Machine-learning estimates, not calculations

According to estimated r2SCAN+rVV10, P63mc ZnS(0001)A on I41/a BaWO4(001) has a W_sep of 0.4 J m-2.
At the estimated r2SCAN+rVV10 level, tetragonal Sr3Ti2O7(001) covered by cubic Li3Sb(110) shows a W_sep of 0.9 J m-2.
According to estimated r2SCAN+rVV10, rhombohedral RbYS2(10-14) covered by tetragonal FePt(100) (remark: this method failed a lab check: work of separation) has a W_sep of 1.2 J m-2.
According to estimated r2SCAN+rVV10, cubic C(100) covered by orthorhombic PdS2(001) has a W_sep of 2.5 J m-2.
At the estimated r2SCAN+rVV10 level, the interface between CuAu(101) and LiF(110) (remark: this method failed a lab check: a work of adhesion's change between two substrates) shows a W_sep of 0.5 J m-2.
According to estimated r2SCAN+rVV10, orthorhombic LaYO3(100) covered by cubic Cr(100) (remark: this method failed a lab check: work of separation) has a W_sep of 1.5 J m-2.
According to estimated r2SCAN+rVV10, P63/mmc Ta4AlC3(0001) on F-43m ZnSe(111)A (remark: this method failed a lab check: work of separation) has a W_sep of 2.1 J m-2.
At the estimated r2SCAN+rVV10 level, orthorhombic ZrO2(110) covered by orthorhombic YAlO3(001) shows a W_sep of 2.4 J m-2.
At the estimated r2SCAN+rVV10 level, cubic Th(111) covered by monoclinic Ta6S(100) shows a W_sep of 2.9 J m-2.
According to estimated r2SCAN+rVV10, the interface between Ca(001) and Ru-terminated RuSi(111) (remark: this method has passed no lab check, and failed one on pairs that react) has a W_sep of 2.8 J m-2.
At the estimated r2SCAN+rVV10 level, cubic VIr3(110) covered by cubic Nb3Ge(100) shows a W_sep of 5.9 J m-2.
At the estimated r2SCAN+rVV10 level, trigonal SiO2(10-10) covered by rhombohedral Zr3O(0001) (remark: this method failed a lab check: work of separation) shows a W_sep of 3.8 J m-2.
At the estimated r2SCAN+rVV10 level, tetragonal NbP(103) covered by cubic LuRh2(110) shows a W_sep of 3.8 J m-2.
According to estimated r2SCAN+rVV10, cubic Ta(100) covered by cubic HfW2(100) has a W_sep of 5.6 J m-2.
At the estimated r2SCAN+rVV10 level, orthorhombic YScO3(001) covered by hexagonal MoS2(0001) shows a W_sep of 0.5 J m-2.
At the estimated r2SCAN+rVV10 level, hexagonal CuAlO2(10-10) covered by tetragonal TiAlN2(110) [rock salt (100)] (remark: this method failed a lab check: work of separation) shows a W_sep of 1.6 J m-2.
At the estimated r2SCAN+rVV10 level, hexagonal YSi2(11-20) covered by cubic V(110) shows a W_sep of 3.4 J m-2.
At the estimated r2SCAN+rVV10 level, cubic Ge(100) covered by cubic ThP(100) (remark: this method failed a lab check: work of separation) shows a W_sep of 1.7 J m-2.
According to estimated r2SCAN+rVV10, cubic Na2Se(110) covered by cubic BaMoO3(100) (remark: this method failed a lab check: work of separation) has a W_sep of 0.9 J m-2.
At the estimated r2SCAN+rVV10 level, tetragonal CaZnF4(001) covered by monoclinic HfZrO4(001) [ferroelectric hafnia (100)] shows a W_sep of 2.2 J m-2.
At the estimated r2SCAN+rVV10 level, cubic HfB12(110) covered by tetragonal TiAl3(112) shows a W_sep of 4.1 J m-2.
At the estimated r2SCAN+rVV10 level, cubic ScN(100) covered by tetragonal HfSiS(001) (remark: this method failed a lab check: work of separation) shows a W_sep of 0.6 J m-2.
At the estimated r2SCAN+rVV10 level, rhombohedral Bi(01-12) covered by tetragonal NbIr(101) shows a W_sep of 2.3 J m-2.
According to estimated r2SCAN+rVV10, cubic Cs(110) covered by hexagonal Nd(0001) has a W_sep of 0.5 J m-2.
At the estimated r2SCAN+rVV10 level, tetragonal CuInSe2(110) covered by tetragonal Ba2CaWO6(112) shows a W_sep of 0.8 J m-2.
According to estimated r2SCAN+rVV10, rhombohedral B(10-11) covered by rhombohedral Bi2GeTe4(0001) has a W_sep of 1.6 J m-2.
At the estimated r2SCAN+rVV10 level, cubic KI(100) covered by tetragonal HfO2(001) shows a W_sep of 0.4 J m-2.
According to estimated r2SCAN+rVV10, orthorhombic Ga(001) covered by cubic PtSn2(111) has a W_sep of 1.2 J m-2.
At the estimated r2SCAN+rVV10 level, hexagonal BN(0001) covered by cubic ErAs(100) (remark: this method failed a lab check: work of separation) shows a W_sep of 0.4 J m-2.
According to estimated r2SCAN+rVV10, orthorhombic GdScO3(100) covered by cubic Rh(100) (remark: this method failed a lab check: work of separation) has a W_sep of 2.2 J m-2.
At the estimated r2SCAN+rVV10 level, tetragonal RbAlF4(001) covered by tetragonal TaNi2(001) (remark: this method failed a lab check: work of separation) shows a W_sep of 0.2 J m-2.
According to estimated r2SCAN+rVV10, the interface between Fe(110) and tungsten carbide-type TaN(10−10) (remark: this method has passed no lab check, and failed one on pairs that react) has a W_sep of 3.1 J m-2.